Estimates, from a fitted model

ML-estimated elastic constant C11 [GPa]
BaCuGe = 83
Cd0.25Hg0.75Te = 59
Cu3F23Na3Sc2Sr4 = 108
CCu2HoNi2 (I4/mmm, No. 139) = 232
MnO9Sb2Sr3 = 210
Nb2MnPb3O9 = 158
Ce0.9La0.1 = 28.8
silver monohydride (AgH) = 83
Hf0.94Zr0.06 = 173
AgBr6Rb2Tb = 37.1
molybdenum monocarbide (MoC) = 618
Cs3Zn2F7 = 64
Ti0.96Si0.04O2 = 294
aluminium monosulfide (AlS) = 125
V0.9Cr0.1 = 258
As6S10Sn = 26.8